# Approximate values from a learned model for real and hypothetical materials (not simulated directly)

formula  functional  remark  Young's modulus [GPa]
amorphous Zn54Sn22Ge13Si11 oxide  ML-r2SCAN+rVV10  a learned potential made the glass  96
amorphous Fe76B21Co3  ML-r²SCAN  a learned potential made the glass; the modulus is about 15% above a fully relaxed glass's  178